Machine-learning estimates, not calculations

Calculations on a film of WSi$_{2}$(001) on V$_{2}$C(111) with ML-r2SCAN+rVV10 yield a separation work of 4.12 J m-2.